NSe₂Sr₄ in I4/mmm, #139; ML-r2SCAN+rVV10; ε_2^inter(0.75 eV): 5
HfMnMoZr in P4mm, #99; ML-DFT-r2SCAN; ε_2^inter(0.75 eV): 57
Au₂Ga₃Mg in Immm, #71; ML-DFT-r2SCAN; ε_2^inter(0.75 eV): 66
GaIn₃Pd₂Pt₂Sb₄ in Cmmm, #65; ML-DFT-r2SCAN; ε_2^inter(0.75 eV): 50
Fe₂S in P6̄2m, #189; ML-DFT-r2SCAN; ε_2^inter(0.75 eV): 34
Co₉La₃Zn₂ in Immm, #71; ML-DFT-r2SCAN; ε_2^inter(0.75 eV): 50
AgCa₆Mg in I4/mmm, #139; ML-DFT-r2SCAN; ε_2^inter(0.75 eV): 24
Cr₃PtSe₂ in Immm, #71; ML-r2SCAN+rVV10; ε_2^inter(0.75 eV): 19
Ca2CuAu3In4 in P-4m2; ML-DFT-r2SCAN; ε_2^inter(0.75 eV): 41
NNi₂Si₉Ta₉ in C2/m, #12; ML-DFT-r2SCAN; ε_2^inter(0.75 eV): 52
Ba₂MgZn in P4/mmm, #123; ML-DFT-r2SCAN; ε_2^inter(0.75 eV): 34
Ca4SiSb2 in I4/mmm; ML-r2SCAN+rVV10; ε_2^inter(0.75 eV): 4.3
CaGe₆Zn₆ in Immm, #71; ML-DFT-r2SCAN; ε_2^inter(0.75 eV): 66
Ir₅MoPt₃ in R3̄m, #166; ML-DFT-r2SCAN; ε_2^inter(0.75 eV): 131
Ca₂Ga₃SnZn₄ in C2/m, #12; ML-DFT-r2SCAN; ε_2^inter(0.75 eV): 32
C₁₄Ge₃In₇Ti₅Y₂₁ in P1̄, #2; ML-DFT-r2SCAN; ε_2^inter(0.75 eV): 21
Al₈Au₃CaY₂ in Immm, #71; ML-DFT-r2SCAN; ε_2^inter(0.75 eV): 31
Pd₆Ru₄Sb₅Zn₅ in Cm, #8; ML-DFT-r2SCAN; ε_2^inter(0.75 eV): 40
PtRuSn₂Ti₂ in P4₂/mmc, #131; ML-DFT-r2SCAN; ε_2^inter(0.75 eV): 21
Ru₂VZn in P4/mmm, #123; ML-DFT-r2SCAN; ε_2^inter(0.75 eV): 27
Au₂SbTe₂ in P3̄m1, #164; ML-r2SCAN+rVV10; ε_2^inter(0.75 eV): 52
Nb₂Ni in P4/nmm, #129; ML-DFT-r2SCAN; ε_2^inter(0.75 eV): 59
CuGeIrPt₈ in Immm, #71; ML-DFT-r2SCAN; ε_2^inter(0.75 eV): 93
CaGePt₃ in I4mm, #107; ML-DFT-r2SCAN; ε_2^inter(0.75 eV): 36